# Values estimated by a neural network

ML-r2SCAN gives GaCu₂La₃ (#65) a bulk modulus of 55 GPa. ML-r²SCAN+rVV10 predicts that 1L SnS₂ supported on Ta (110) has a unrelaxed work of separation of 8.39 J/m². ML-r²SCAN with hybrid band edges predicts that a-Sc₀.₉Ti₀.₁O₁.₅₅ on InGaAs₂ (remark: a learned potential made the glass; this method failed a lab check) has an electron barrier of 2.57 eV. ML-r2SCAN predicts that Al₂Ag₄Ca (#139) has a formation energy of -0.20 eV/atom. ML-r2SCAN predicts that Ba₃In/a-SiO₂ (remark: a learned potential made the glass) has a unrelaxed work of separation of 2.64 J/m². ML-r²SCAN with HSE06's shift gives amorphous W82Na18 oxide (remark: a learned potential made the glass; this method failed a lab check) an estimated Tauc gap of 4.07 eV. ML-r²SCAN+rVV10 with HSE06 band edges gives 1L WS₂ supported on ZrTe₂ (remark: this method failed a lab check) an electron barrier of 1.19 eV. ML-r2SCAN predicts that S and Tl on each other's sites in Rb3Tl8SbS9 (P21/c) (charge: 0) has an energy to exchange two nearby atoms of 1.94 eV. ML-r²SCAN+rVV10 predicts that B1 HoN (100) on top of MgCu2-type ScNi₂ (100) (remark: this method failed a lab check) has a work of separation of 2.21 J/m². ML-r2SCAN gives IrCo₃Mg₂LaO₁₀ (#2) an estimated band gap of 0.05 eV. an ML model of a dielectric-dependent hybrid + spin-orbit coupling gives LaGaO3/AgTaO3 on AgSbO3(001) (remark: this method failed a lab check) an electron barrier from the first layer into the second of -1.81 eV. ML-HSE06 predicts that Ir₂PbO₆ (#162) has an estimated band gap of 0.03 eV. ML-r²SCAN+rVV10 with HSE06 band edges gives the hexagonal TaB₂ (0001)/monoclinic Nb₂O₅ (100) interface (remark: this method failed a lab check) an electron barrier of 0.42 eV. ML-r²SCAN+rVV10 predicts that AuCsPSeS₂ (#2) has a hole mass of 1.41 m_e. ML-r²SCAN+rVV10 predicts that Zn₀.₇₄Sn₀.₁₆Ga₀.₁O₁.₂₁ glass (remark: a learned potential made the glass) has a formation energy of -1.65 eV/atom. ML-r²SCAN+rVV10 gives Hf₀.₅₅Ca₀.₄₅O₁.₅₅ glass (remark: a learned potential made the glass) a Young's modulus of 106 GPa. ML-r²SCAN+rVV10 with HSE06 band edges gives 1L ZrNCl supported on Ti (0001) (remark: this method failed a lab check) an electron barrier of -0.23 eV. ML-r2SCAN predicts that CrBa₆Sb₅ (#1) has a hole mass of 2.07 m_e. ML-r2SCAN gives YPr₃O₆ (#148) an electronic permittivity of 3.89. ML-r²SCAN+rVV10 predicts that hexagonal In₂Se₃ (101̄0) on top of orthorhombic AlO₂H (100) (remark: this method failed a lab check) has a work of separation of 0.34 J/m². ML-r2SCAN predicts that crystalline Nb₃ZrC₄/a-ZrO₂ (remark: a learned potential made the glass) has a unrelaxed work of separation of 1.84 J/m². ML-r²SCAN+U predicts that Ir₄Cu₃PrO₁₂ (#204) has a shear modulus of 79 GPa. ML-r2SCAN predicts that a Sc₂Sb contact on BeTe (110) has an interface energy of -0.42 J/m². ML-r²SCAN+rVV10 predicts that Hf₀.₅Sc₀.₃₅Al₀.₁₅OxNy glass (N/(N+O) = 0.69) (remark: a learned potential made the glass) has a Young's modulus of 162 GPa.